A fitted model's guesses for real and hypothetical materials (not simulated directly)

crystal	functional	remark	work of separation [J/m²]
GdScO3(100) (Pnma)/Er2S3(100) (Pnma) interface	ML-r2SCAN+rVV10	this method failed a lab check	1.42
SrBi2Ta2O9(100) (Cmc21)/CoPt(100) (P4/mmm) interface	ML-r2SCAN+rVV10	this method failed a lab check	2.22
Pt3Ge2(100) (Pnma)/IrO2(100) (P42/mnm) interface	ML-r2SCAN+rVV10	this method failed a lab check	2.36
Rh(110) (Fm-3m)/Mg3Sb2(0001) (P-3m1) interface	ML-r2SCAN+rVV10	this method failed a lab check	3.15
Bi2Ir2O7(100) (Fd-3m)/CuSe2(010) (Pnnm) interface	ML-r2SCAN+rVV10	this method failed a lab check	0.96
Fm-3m RbF(100) on R-3 CaPdF6(01-12)	ML-r2SCAN+rVV10	this method failed a lab check	0.35
Ta(100) (Im-3m)/Ru(0001) (P63/mmc) interface, fit 2	ML-r2SCAN+rVV10	this method failed a lab check	4.98
Ar(100) (Fm-3m)/CoGe(110) (C2/m) interface, fit 2	ML-r2SCAN+rVV10	this method failed a lab check	0.15
BeTe(111)B (F-43m)/HfH2(101) (I4/mmm) interface, fit 2	ML-r2SCAN+rVV10	this method failed a lab check	1.39
PbS(110) (Fm-3m)/PbTiO3(100) (Pm-3m) interface	ML-r2SCAN+rVV10	this method failed a lab check	0.72
P4/mmm SrNb4O6(001) on P63/mmc AgAlO2(10-10)	ML-r2SCAN+rVV10	this method failed a lab check	1.16
VNi3(001) (I4/mmm)/CuGaSe2(101) (I-42d) interface	ML-r2SCAN+rVV10	this method failed a lab check	2.42
Fm-3m Ag(100) on R-3m SrUO4(01-12)	ML-r2SCAN+rVV10	this method failed a lab check	0.76
YCuO2(11-22) (P63/mmc)/Cu2CdSiTe4(103) (I-42m) interface, fit 3	ML-r2SCAN+rVV10	this method failed a lab check	1.12
Li3N(10-10) (P6/mmm)/ZnO(11-20) (P63mc) interface	ML-r2SCAN+rVV10	this method failed a lab check	1.76
InGaP2(100) (P-4m2) [zincblende (110)]/AgSbF6(100) (Ia-3) interface	ML-r2SCAN+rVV10	this method failed a lab check	0.68
Pm-3m LuMg(100) on Fm-3m Rb2PtCl6(111)	ML-r2SCAN+rVV10	this method failed a lab check	2.64
MoC(10-10) (P-6m2)/BaTiO3(100) (P4mm) interface	ML-r2SCAN+rVV10	this method failed a lab check	1.33
Na(111) (Im-3m)/Pr2O3(0001) (P-3m1) interface	ML-r2SCAN+rVV10	this method failed a lab check	0.42
Sr3Sn2O7(100) (Cmcm)/SrWO4(001) (I41/a) interface	ML-r2SCAN+rVV10	this method failed a lab check	0.97
Ni3N(0001) (P6322)/CrBr3(0001) (R-3) interface	ML-r2SCAN+rVV10	this method failed a lab check	0.81
FePt(100) (P4/mmm)/YF3(010) (Pnma) interface	ML-r2SCAN+rVV10	this method failed a lab check	0.71
FeCo(110) (Pm-3m)/CaTiO3(100) (Pnma) interface	ML-r2SCAN+rVV10	this method failed a lab check	1.51
Fm-3m BaSe(100) on Fm-3m VN(100)	ML-r2SCAN+rVV10	this method failed a lab check	0.64
F-43m ZrCoBi(110) on Fd-3m Ge(110), fit 3	ML-r2SCAN+rVV10	this method failed a lab check	2.44
Pm-3m RuAl(110) on F-43m ScAuSn(110)	ML-r2SCAN+rVV10	this method failed a lab check	3.37
P21/m TiS3(001) on Pm-3m BaSnO3(100)	ML-r2SCAN+rVV10	this method failed a lab check	0.48
LaRu2(111) (Fd-3m)/Bi2Te3(0001) (R-3m) interface	ML-r2SCAN+rVV10	this method failed a lab check	1.76
CaMg2N2(0001) (P-3m1)/CaO(100) (Fm-3m) interface, fit 2	ML-r2SCAN+rVV10	this method failed a lab check	0.69
Fd-3m PrMg2(100) on Fm-3m TiC(100), fit 2	ML-r2SCAN+rVV10	this method failed a lab check	2.04
LiOH(001) (P4/nmm)/Bi12SiO20(100) (I23) interface	ML-r2SCAN+rVV10	this method failed a lab check	0.46
CsS(011) (Immm)/IrGe(101) (Pnma) interface	ML-r2SCAN+rVV10	this method failed a lab check	0.69